Estimates, from a fitted model

This thesis concerns Cu0.8811Ag0.0089Ge2.6P2.5 (space group No. 216), which has an ML-estimated lattice parameter a of 10.21 Å.
This thesis concerns the Ba-Zn-Pb compound BaZn2Pb2 (space group No. 129), which has an ML-estimated lattice parameter a of 4.659 Å.